{"compound": "BiLiSe2", "space_group": "Pmmm", "system": "(012) surface", "method": "ML-r²SCAN+rVV10", "surface energy γ [J/m2]": 0.37}
{"compound": "intermetallic HfIr(101) slab", "space_group": "Cmcm, orthorhombic", "method": "ML-r2SCAN", "surface energy γ [J/m2]": 2.01}